Surrogate-model predictions

crystal; method; remark; W_sep [J/m²]
Ba2ZnSb2 (010) grown on tantalum oxynitride (100); surrogate r2SCAN+rVV10; -; 1.02
indium monosulfide (010) grown on cadmium telluride (110); surrogate r2SCAN+rVV10; -; 0.49
holmium monotelluride (100) grown on aluminum phosphide (100); surrogate r2SCAN+rVV10; this method failed a lab check: work of separation; 1.22
Pt3Ge (101) grown on holmium (0001); surrogate r2SCAN+rVV10; -; 4.28
KLaTe2 (11-20) grown on terbium oxytelluride (103); surrogate r2SCAN+rVV10; -; 0.61
Fd-3m Pd13Te3(100) on Pm-3m BaSnO3(100); surrogate r2SCAN+rVV10; this method failed a lab check: work of separation; 1.57
Fm-3m Ni(110) on P63mc GaN(11-20); surrogate r2SCAN+rVV10; this method failed a lab check: work of separation; 2.37
β-Co (110) grown on Ti3Se4 (10-10); surrogate r2SCAN+rVV10; -; 2.32
P-3m1 Ti2O(01-11) on Fm-3m CdF2(110); surrogate r2SCAN+rVV10; this method failed a lab check: work of separation; 2.3
niobium monoboride (111) grown on dititanium oxide (10-10); surrogate r2SCAN+rVV10; -; 4.91
R-3 CaSnO3(0001) on P-6m2 GaSe(0001); surrogate r2SCAN+rVV10; -; 0.32
K2Pt (110) grown on copper gallium sulfide (110); surrogate r2SCAN+rVV10; -; 1.09
I-42m Cu2CdSnS4(001) on I4/mmm BaO2(001); surrogate r2SCAN+rVV10; -; 0.51
rubidium telluride (111) grown on boron subphosphide (01-12); surrogate r2SCAN+rVV10; -; 0.5
tetragonal molybdenum dioxide (100) grown on lithium (100); surrogate r2SCAN+rVV10; -; 1.87
zirconium (0001) deposited on niobium monoboride (010) (CrB structure); surrogate r2SCAN+rVV10; this method has passed no lab check, and failed one on pairs that react; 4.38
magnesium telluride (11-20) grown on indium(I) iodide (010); surrogate r2SCAN+rVV10; -; 0.23
Ti4O5 (101) grown on Ta2Se3 (10-1); surrogate r2SCAN+rVV10; -; 1.76
zirconium silicon sulfide (001) grown on Ta3Al2C (100); surrogate r2SCAN+rVV10; -; 1.83
iridium (111) deposited on titanium disilicide (010) (C49 structure); surrogate r2SCAN+rVV10; this method has passed no lab check, and failed one on pairs that react; 4.64
ruthenium aluminide (110) grown on copper aluminum disulfide (110); surrogate r2SCAN+rVV10; this method failed a lab check: work of separation; 1.93
Ru7B3 (0001) grown on GST (0001); surrogate r2SCAN+rVV10; this method failed a lab check: work of separation; 2.74
Ta3Al2C (100) grown on rubidium hexachloroplumbate (100); surrogate r2SCAN+rVV10; this method failed a lab check: work of separation; 1.62
copper indium diselenide (110) grown on indium monoselenide (0001) [P63/mmc]; surrogate r2SCAN+rVV10; -; 0.18
Cmce Ga(001) on I4/mmm TiAl3(101); surrogate r2SCAN+rVV10; -; 2.63
titanium nitride (100) grown on scandium borate (10-14); surrogate r2SCAN+rVV10; this method failed a lab check: work of separation; 0.92
titanium disilicide (021) [Cmcm] grown on diplatinum silicide (101); surrogate r2SCAN+rVV10; -; 2.68
barium fluoride (111) grown on lithium phosphide (10-10); surrogate r2SCAN+rVV10; -; 0.74
cobalt aluminide (110) grown on yttrium tetraboride (100); surrogate r2SCAN+rVV10; -; 2.59
vanadium dihydride (110) grown on indium oxide (110); surrogate r2SCAN+rVV10; this method failed a lab check: work of separation; 2.36
trinickel phosphide (100) grown on nickel diantimonide (101); surrogate r2SCAN+rVV10; -; 2.23
niobium (110) grown on K2HgO2 (001); surrogate r2SCAN+rVV10; this method failed a lab check: work of separation; 0.46